# Surrogate-model predictions for possibly hypothetical materials (not simulated directly)

Compound	Symmetry	Functional	High-frequency dielectric constant ε_∞
K₂PdC₂	P3̄m1, no. 164	ML-DFT (r2SCAN)	4.84